# Surrogate-model predictions for possibly hypothetical materials

BaAcSc2TiN5 [P2_1] by ML-DFT-r2SCAN => mean electron mass 0.82 m_e
Rb2VTe2Se [P-1] by ML-r²SCAN+rVV10 => mean electron mass 3.6 m_e
CuSiO3 [C2/m] by ML-r²SCAN+U => mean electron mass 13.6 m_e
Cs12NaLi7Re4O24 [P-1] by ML-DFT-r2SCAN => mean electron mass 3.2 m_e
Ba5GeS6 [C2/m] by ML-r²SCAN+rVV10 => mean electron mass 0.52 m_e
BaSr3Ag4O6 [P2_1/c] by ML-r²SCAN, over all directions => mean electron mass 0.87 m_e
Cu2ZnTiO4 [C2/m] by ML-DFT-r2SCAN => mean electron mass 1.19 m_e
KZnScCl6 [P-31c] by ML-r²SCAN+rVV10 => mean electron mass 10.8 m_e
TlRh2Se3 [P-3m1] by ML-DFT-r2SCAN => mean electron mass 0.40 m_e
V3(PO4)2 [Cmce] by ML-r²SCAN+U => mean electron mass 0.88 m_e
Ga11AlO18 [P3] by ML-DFT-r2SCAN => mean electron mass 0.28 m_e
RbTlTeS4 [Cm] by ML-r²SCAN+rVV10 => mean electron mass 0.56 m_e
Mg2TaN3 [Cmc2_1] by ML-HSE06 with spin-orbit coupling where it matters, over all directions => mean electron mass 0.87 m_e
SrMgSnSe4 [Fdd2] by ML-r²SCAN+rVV10 => mean electron mass 0.67 m_e
Gd2(CN2)3 [R-3c] by ML-r²SCAN, without spin-orbit coupling, over all directions => mean electron mass 3.6 m_e
Sc3AsSe6 [C222_1] by ML-r²SCAN+rVV10 => mean electron mass 0.70 m_e
Bi2TeO6 [Pc] by ML-DFT-HSE06 => mean electron mass 0.86 m_e
Se8H20AuF6N4P [C2/m] by ML-r²SCAN+rVV10 => mean electron mass 0.87 m_e
Cs3Na2SnP3 [Cmce] by ML-r²SCAN+rVV10 => mean electron mass 0.54 m_e
RbK2LaCl6 [R3] by ML-r²SCAN+rVV10 => mean electron mass 44 m_e
CsMgAs [P4/nmm] by ML-DFT-r2SCAN => mean electron mass 0.29 m_e
K2NaTi3Tl3O9 [Pca21] by ML-DFT-r2SCAN => mean electron mass 1.08 m_e
Sr5(BO3)3Br [C2221], carriers: electrons by ML-HSE06 with spin-orbit coupling where it matters => mean electron mass 0.51 m_e
Rb2CuScCl6 [Fm-3m] by ML-r²SCAN+rVV10 => mean electron mass 2.71 m_e
Ba2Ni2ClF7 [P2_1/m] by ML-r²SCAN+U => mean electron mass 16.4 m_e
Sr2NdBiO6 [P21/c] by ML-DFT-r2SCAN => mean electron mass 0.69 m_e
K2CuSe2 [Immm] by ML-r²SCAN+rVV10 => mean electron mass 1.41 m_e
CaGa2Te4 [P4/nbm] by ML-r²SCAN+rVV10 => mean electron mass 0.225 m_e
YNaSe2 [R3m] by ML-r²SCAN+rVV10 => mean electron mass 0.54 m_e
VFe2PtRh2Au4O12 [P2/m] by ML-r²SCAN+U => mean electron mass 3.6 m_e
Cs4Sr3Cl10 [I4/mmm] by ML-r²SCAN+rVV10 => mean electron mass 0.45 m_e
LiNa2CrH6 [P2_1/c] by ML-DFT-r2SCAN => mean electron mass 1.03 m_e